Learned estimates of DFT results (not simulated directly).

amorphous Si$_{0.75}$Sc$_{0.22}$Ti$_{0.03}$O$_{1.05}$N$_{0.56}$ by an ML model of a learned potential → mass density 2.86 g/cm³
Bi$_4$Sc$_4$Sr$_3$ (space group Immm, no. 71), neutral Bi vacancy (VBi), Bi-rich by ML-r2SCAN → defect formation enthalpy ΔH$_f$ 3.62 eV
ordered Rb$_{2.5}$Li$_{2.5}$CoF$_8$ (space group P$\bar{6}$m2, no. 187) by ML-r2SCAN+U → effective mass of holes 37 m_e
amorphous Si61Y28Al11 oxynitride with 10% N by ML-r2SCAN+rVV10 (remark: a learned potential made the glass) → Young's modulus 97 GPa
FeMoAm$_2$O$_6$ (space group P2$_1$/c, no. 14) by ML-r2SCAN+U and HSE06 → optical dielectric constant 6.92
amorphous Na$_2$O-In$_2$O$_3$-WO$_3$ (molar ratio 51.7:17.8:30.5) by ML-r2SCAN+rVV10 (remark: a learned potential made the glass) → Young's modulus 48.0 GPa
ordered RbBaAs$_{0.5}$P$_{0.5}$ (space group P4mm, no. 99) by ML-r2SCAN+rVV10 → formation energy per atom -0.91 eV per atom
β-aluminium trifluoride, Al-site Mg (MgAl) by ML-HSE06 (remark: further charges may be stable) → (0/1-) CTL above the VBM 1.73 eV
In$_5$Pd$_2$Sc$_4$(001) slab (space group P2/m, no. 10) by ML-r2SCAN → γ$_{surf}$ 1.15 J/m²
In$_3$Pd$_2$ (space group P$\bar{3}$m1, no. 164), neutral In vacancy (VIn), In-rich by ML-r2SCAN → defect formation enthalpy ΔH$_f$ 1.58 eV
amorphous SiO$_2$-La$_2$O$_3$-Ta$_2$O$_5$ (molar ratio 62.1:29:9) by ML-r2SCAN (remark: a learned potential made the glass) → per-atom formation energy -3.30 eV per atom
crystalline Ti$_3$MoN$_4$ on HfSiO$_4$, with 2 interfacial O atoms per nm² by ML-r2SCAN (remark: a learned potential made the glass; this method failed a lab check) → effective workfunction Φ$_{eff}$ 4.77 eV
Fm$\bar{3}$m Co$_2$FeAl(111)/Pm$\bar{3}$m TmTl(110) interface by ML-r2SCAN+rVV10 (remark: this method failed a lab check) → interface separation energy 3.29 J/m²
AgLa$_2$SrS$_2$ (space group Cmcm, no. 63) by ML-r2SCAN → modulus of rigidity (G) 27.9 GPa
SiO$_2$/HfO$_2$ (amorphous, oxide dipole layer with Th/Sc = 50/50) by ML-r2SCAN (remark: a learned potential made the glass; this method failed a lab check; the HfO2 is largely crystalline) → V$_t$ shift -0.263 V
Pm$\bar{3}$m SrTl(110)/P2$_1$/c Ba$_2$TiO$_4$(10$\bar{1}$) interface by ML-r2SCAN+rVV10 with HSE06 band edges (remark: this method failed a lab check) → Schottky barrier to the conduction band 1.39 eV
SrHClF$_2$ (space group P2$_1$/m, no. 11), Sr vacancy (VSr) by ML-r2SCAN with HSE06 band edges (remark: further charges may be stable) → (0/1-) CTL above the VBM 1.76 eV
WZr on amorphous HfO2 by ML-r2SCAN (remark: a learned potential made the glass; this method failed a lab check) → effective workfunction Φ$_{eff}$ 3.54 eV
YPd$_3$/AlGaN$_2$(000$\bar{1}$) stack by ML-r2SCAN → interfacial energy 1.56 J/m²
P$\bar{3}$m1 HfS$_2$(0001)/F$\bar{4}$3m LiAlSi(100) stack by ML-r2SCAN+rVV10 with HSE06 band edges → VBM of HfS$_2$ relative to LiAlSi -1.32 eV
Pd$_{12}$La$_4$P(112) slab (space group I4mm, no. 107) by ML-RPBE → RPBE adsorption energy of S -1.76 eV
Ca3Ti6SiO17 (space group Fdd2), (131) surface, from the bulk band edges by ML-HSE06 → valence band maximum below the vacuum level 8.11 eV
strontium metaphosphate (space group C2/m, no. 12), at 300 K by ML-r2SCAN → κ$_L$ (isotopically pure) 2.85 W/m·K
P6/mmm LaZn$_5$(11$\bar{2}$1)/Ia$\bar{3}$ In$_2$O$_3$(110) interface by ML-r2SCAN+rVV10 (remark: this method failed a lab check) → interface separation energy 2.23 J/m²
SnMgAs$_2$(110) slab (space group I$\bar{4}$2d, no. 122), from the bulk band edges by ML-r2SCAN+rVV10 → valence band maximum below the vacuum level 5.35 eV
FeAgAs$_2$O$_7$(010) slab (space group P$\bar{1}$, no. 2), from the bulk band edges by ML-HSE06 → valence band maximum below the vacuum level 7.70 eV
FeC$_2$N$_2$Se$_2$ homobilayer by ML-r2SCAN+rVV10 (remark: this method failed a lab check) → separation work 0.226 J/m²
WB2 on CdSe(0001) by ML-r2SCAN with HSE06 band edges (remark: this method failed a lab check) → Schottky barrier to the conduction band -0.38 eV
V$_2$SnBa$_3$O$_9$ (space group P1, no. 1) by ML-r2SCAN → modulus of rigidity (G) 42.9 GPa
bilayer TiNbTe4 by ML-r2SCAN+rVV10 (remark: this method failed a lab check) → separation work 0.371 J/m²
amorphous Bi46La32Ni22 oxide by ML-r2SCAN+rVV10 (remark: a learned potential made the glass) → mass density 7.27 g/cm³
amorphous Te$_{58}$Sn$_{42}$ by ML-r2SCAN with HSE06's shift (remark: a learned potential made the glass; this method failed a lab check) → estimated Tauc bandgap E$_g$ 0.45 eV